{"formula": "hexagonal Ba3GaN3", "sg": "P63/m", "xc": "ML-DD-r2SCANH with spin-orbit coupling", "difference between the lowest direct and fundamental band gaps (E_dir − Eg) in DD-r2SCANH [eV]": 0.11}
{"formula": "KP5", "sg": "Pnma", "xc": "ML-r2SCAN", "total infrared intensity [km/mol]": 417}
{"formula": "monoclinic In4Ga2O", "sg": "P21/m", "xc": "ML-r2SCAN", "energy of cohesion [eV/atom]": 3.0}
{"formula": "tetragonal Mn2SnO4", "sg": "P4322", "xc": "ML-r2SCAN+U and HSE06", "maximum piezoelectric coupling k² for the thickness mode [%]": 0.0}
{"formula": "trigonal YMgZn2In2", "sg": "P-3m1", "xc": "ML-r2SCAN", "lowest bare plasma energy over all polarisations [eV]": 4.9}
{"formula": "Hf2ScGa2", "sg": "P4/mmm", "xc": "ML-r2SCAN", "reflectivity at 650 nm [%]": 51}
{"formula": "tetragonal CaZrSb", "sg": "P4/nmm", "xc": "ML-r2SCAN+rVV10", "T_lum (film thickness 10 nm) [%]": 37}
{"formula": "hexagonal ScLa2Cu6", "sg": "P6/mmm", "xc": "ML-r2SCAN", "absorption cross section per unit volume of a small sphere in water from 400 to 700 nm [μm²/μm³]": 25}